{"compound": "Na2Cd3S4", "space_group": "Pnma", "method": "ML-r2SCAN + SOC", "valence spin splitting [meV]": 0.00}
{"compound": "Rb2SnTe4", "space_group": "P21/c", "method": "ML-r2SCAN + SOC", "valence spin splitting [meV]": 0.00}
{"compound": "ordered Cs1.5K0.5Po", "space_group": "P-4m2, #115", "method": "ML-r2SCAN + SOC", "valence spin splitting [meV]": 0.04}
{"compound": "Ta2SiO7", "space_group": "P-1", "method": "ML-r2SCAN + SOC", "valence spin splitting [meV]": 0.00}
{"compound": "CsLiAc2O4", "space_group": "Cmcm", "method": "ML-r2SCAN + SOC", "valence spin splitting [meV]": 0.00}
{"compound": "potassium cerium uranium selenide K2CeUSe6", "space_group": "Fm-3m, #225", "method": "ML-r2SCAN + SOC", "valence spin splitting [meV]": 0.00}
{"compound": "sodium palladium aluminum oxide NaPdAlO4", "space_group": "Imma, #74", "method": "ML-r2SCAN + SOC", "valence spin splitting [meV]": 0.00}
{"compound": "Na2TaNbO6", "space_group": "P21212", "method": "ML-r2SCAN + SOC", "valence spin splitting [meV]": 0.20}
{"compound": "Na3Cu2Hg2SbMoO10", "space_group": "P-1, #2", "method": "ML-r2SCAN + SOC", "valence spin splitting [meV]": 0.00}
{"compound": "PtCs2Br2Cl4", "space_group": "I4/mmm, #139", "method": "ML-r2SCAN + SOC", "valence spin splitting [meV]": 0.00}
{"compound": "C26Ga22Cd2F14O4S2", "space_group": "P-1, #2", "method": "ML-r2SCAN + SOC", "valence spin splitting [meV]": 0.00}
{"compound": "CaB5O7F3", "space_group": "Cmc21, #36", "method": "ML-r2SCAN + SOC", "valence spin splitting [meV]": 0.08}
{"compound": "Ag3Na5Rb7Sb4As", "space_group": "P-6m2, #187", "method": "ML-r2SCAN + SOC", "valence spin splitting [meV]": 0.01}
{"compound": "LiUO6As", "space_group": "P-1, #2", "method": "ML-r2SCAN + SOC", "valence spin splitting [meV]": 0.00}
{"compound": "AuLaBaTe2Se", "space_group": "Cmcm, #63", "method": "ML-r2SCAN + SOC", "valence spin splitting [meV]": 0.00}
{"compound": "lanthanum thallium aluminum oxide La2TlAlO6", "space_group": "P21/c, #14", "method": "ML-r2SCAN + SOC", "valence spin splitting [meV]": 0.00}
{"compound": "ordered Mg0.5Cd0.5CaO2", "space_group": "I-42m, #121", "method": "ML-r2SCAN + SOC", "valence spin splitting [meV]": 0.07}
{"compound": "sodium thulium sulfide NaTmS2", "space_group": "R-3m, #166", "method": "ML-r2SCAN + SOC", "valence spin splitting [meV]": 0.00}
{"compound": "C2H4K2N2O5", "space_group": "P21/c, #14", "method": "ML-r2SCAN + SOC", "valence spin splitting [meV]": 0.00}
{"compound": "nickel platinum fluoride NiPtF6", "space_group": "P-31c, #163", "method": "ML-r2SCAN + SOC", "valence spin splitting [meV]": 0.00}
{"compound": "Ca2AuScF6", "space_group": "C2/m", "method": "ML-r2SCAN + SOC", "valence spin splitting [meV]": 0.00}
{"compound": "ZrPbO4", "space_group": "Pmn21", "method": "ML-r2SCAN + SOC", "valence spin splitting [meV]": 1.42}
{"compound": "K4Dy3YMg2Sb4S16", "space_group": "R-3m", "method": "ML-r2SCAN + SOC", "valence spin splitting [meV]": 0.00}
{"compound": "C6H6BrSrNO3", "space_group": "P-1, #2", "method": "ML-r2SCAN + SOC", "valence spin splitting [meV]": 0.00}